Neural-network predictions for known or invented materials (not calculations).

Al$_3$W$_4$Y$_2$C$_3$ i-MAX phase by ML-r2SCAN meta-GGA → estimated bandgap energy 0.00 eV